1. MnP-structured PdSi(011)/Au(001) interface: ML-r2SCAN+rVV10 (remark: this method failed a lab check) work of adhesion (at most twice the metal's surface energy) 2.55 J/m²
2. rock salt-structured NaCl(001)/CoAl(110) interface: ML-r2SCAN+rVV10 (remark: this method failed a lab check) work of adhesion (at most twice the metal's surface energy) 0.340 J/m²
3. spinel-structured ZnGa₂O₄(001)/K(110) interface: ML-r2SCAN+rVV10 (remark: this method failed a lab check) work of adhesion (at most twice the metal's surface energy) 0.299 J/m²
4. olivine-structured BeAl₂O₄(100)/Bi(0001) interface: ML-r2SCAN+rVV10 (remark: this method failed a lab check) work of adhesion (at most twice the metal's surface energy) 0.53 J/m²
5. Cr(110) on ReB2(10−10) (rhenium diboride structure): ML-r2SCAN+rVV10 (remark: this method failed a lab check) work of adhesion (at most twice the metal's surface energy) 5.1 J/m²
6. B-terminated rhenium diboride-structured ReB₂(0001)/Ni(001) interface: ML-r2SCAN+rVV10 (remark: this method failed a lab check) work of adhesion (at most twice the metal's surface energy) 4.01 J/m²
7. Ti(0001) on NiSi2(111) (fluorite structure): ML-r2SCAN+rVV10 (remark: this method failed a lab check) work of adhesion (at most twice the metal's surface energy) 4.11 J/m²
8. N-terminated antiperovskite-structured Ti₃AlN(001)/Fe(110) interface: ML-r2SCAN+rVV10 (remark: this method failed a lab check) work of adhesion (at most twice the metal's surface energy) 3.49 J/m²
9. FeB-structured ZrSi(210)/Rh(001) interface: ML-r2SCAN+rVV10 (remark: this method failed a lab check) work of adhesion (at most twice the metal's surface energy) 5.0 J/m²
10. lithium niobate-structured LiTaO₃(10−10)/W(110) interface: ML-r2SCAN+rVV10 (remark: this method failed a lab check) work of adhesion (at most twice the metal's surface energy) 1.87 J/m²
11. rock salt-structured VC(001)/Ag(001) interface: ML-r2SCAN+rVV10 (remark: this method failed a lab check) work of adhesion (at most twice the metal's surface energy) 1.67 J/m²
12. ζ-Fe2N-structured W₂C(101)/Sb(0001) interface: ML-r2SCAN+rVV10 (remark: this method failed a lab check) work of adhesion (at most twice the metal's surface energy) 0.59 J/m²
13. Pb(111) on La2SiO5(−101) (X1 oxyorthosilicate structure): ML-r2SCAN+rVV10 (remark: this method failed a lab check) work of adhesion (at most twice the metal's surface energy) 0.478 J/m²
14. Fe(110) on TiSi(110) (FeB structure): ML-r2SCAN+rVV10 (remark: this method failed a lab check) work of adhesion (at most twice the metal's surface energy) 3.56 J/m²
15. β-YF3-structured YF₃(111)/CuZn(110) interface: ML-r2SCAN+rVV10 (remark: this method failed a lab check) work of adhesion (at most twice the metal's surface energy) 0.486 J/m²
16. ilmenite-structured MgTiO₃(10−14)/Ta(110) interface: ML-r2SCAN+rVV10 (remark: this method failed a lab check) work of adhesion (at most twice the metal's surface energy) 2.04 J/m²
17. B-type pentoxide-structured Nb₂O₅(100)/RuAl(110) interface: ML-r2SCAN+rVV10 (remark: this method failed a lab check) work of adhesion (at most twice the metal's surface energy) 1.47 J/m²
18. MnP-structured IrSi(010)/Ag(111) interface: ML-r2SCAN+rVV10 (remark: this method failed a lab check) work of adhesion (at most twice the metal's surface energy) 2.56 J/m²
19. Sr-terminated orthorhombic perovskite-structured SrHfO₃(101)/Y(0001) interface: ML-r2SCAN+rVV10 (remark: this method failed a lab check) work of adhesion (at most twice the metal's surface energy) 1.52 J/m²
20. rock salt-structured LiF(001)/Cu(001) interface: ML-r2SCAN+rVV10 (remark: this method failed a lab check) work of adhesion (at most twice the metal's surface energy) 0.378 J/m²
21. anti-rutile-structured Ti₂N(110)/Mg(0001) interface: ML-r2SCAN+rVV10 (remark: this method failed a lab check) work of adhesion (at most twice the metal's surface energy) 1.32 J/m²
22. Re(0001) on CeO2(110) (fluorite structure): ML-r2SCAN+rVV10 (remark: this method failed a lab check) work of adhesion (at most twice the metal's surface energy) 1.97 J/m²
23. scheelite-structured SrMoO₄(001)/TiN(001) interface: ML-r2SCAN+rVV10 (remark: this method failed a lab check) work of adhesion (at most twice the metal's surface energy) 0.85 J/m²
24. Cd(0001) on CoSi2(111) (fluorite structure): ML-r2SCAN+rVV10 (remark: this method failed a lab check) work of adhesion (at most twice the metal's surface energy) 0.93 J/m²